In the case of SnHf0.07Ti0.93Se3, the room-temperature ML-estimated band-gap energy is 0.71 eV.
Mg(BrO3)2·2H2O: ML-estimated coefficient of thermal conductivity = 3.18 W/m·K
Panel (b): Sb3Os2, room-temperature ML-estimated energy gap 0.18 electron volts.
Datasheet — GdSn
ML-estimated hardness H ........ 3.3 gigapascals